{"formula": "TaO(YO4)", "sg": "No. 85", "case": "neutral oxygen monovacancy (V_{O}), O-rich growth conditions", "xc": "ML-HSE", "formation enthalpy [eV]": 1.13}
{"formula": "interface of LaLuO3 with LaGa0.25Y0.75O3, (001) orientation, at the in-plane lattice constant of Ba0.5Pb0.5HfO3", "xc": "an ML model of a dielectric-dependent hybrid + SOC", "remark": "this method failed a lab check", "CBO (LaGa0.25Y0.75O3 − LaLuO3) [eV]": -0.56}
{"formula": "In2SnPt6Se3O20", "sg": "P-1", "xc": "ML-r2SCAN+rVV10", "CBM effective mass [m₀]": 1.48}
{"formula": "glassy Se34S29Si25Sb12", "xc": "ML-r2SCAN+D3", "remark": "a learned potential made the glass", "predicted Eg excluding tail states [eV]": 2.21}
{"formula": "cubic NaF (100)/cubic AuZn (110)", "xc": "ML-r2SCAN+rVV10", "remark": "this method failed a lab check", "interface separation energy [J m-2]": 0.45}
{"formula": "Si3P4", "sg": "P-43m", "case": "B on Si's site", "xc": "ML-DD-RSH-CAM", "remark": "further charges may be stable", "acceptor ionization energy (0/-) [eV]": 0.18}
{"formula": "BaSc6Zn2Si2BiIr5", "sg": "No. 123", "xc": "ML-r²SCAN", "unscreened plasma frequency [eV]": 3.03}
{"formula": "amorphous Ta54Sb46 oxide", "xc": "ML-r²SCAN", "remark": "a learned potential made the glass", "ΔE_form [eV atom⁻¹]": -2.36}
{"formula": "Li12Ca3LaZn3P9", "sg": "P213", "case": "(100) surface, from the bulk band edges", "xc": "ML-HSE", "ionization potential [eV]": 3.80}
{"formula": "Sr3La2YRhO10", "sg": "No. 9", "case": "sodium at an interstitial site (Na_{i}), at the allowed chemical potentials that minimize its formation energy", "xc": "ML-r2SCAN with HSE06 band edges", "remark": "further charges may be stable", "ΔHf (EF = E_VBM + Eg/2) [eV]": 1.63}
{"formula": "HgAlAsTe", "sg": "No. 31", "case": "(010) surface plane", "xc": "ML-r2SCAN+rVV10", "ionization potential [eV]": 5.13}
{"formula": "Zn0.1875Cd0.8125Se/GaAs on GaAs(001)", "xc": "ML-HSE06 + SOC", "remark": "this method failed a lab check", "CBO (GaAs − Zn0.1875Cd0.8125Se) [eV]": 0.51}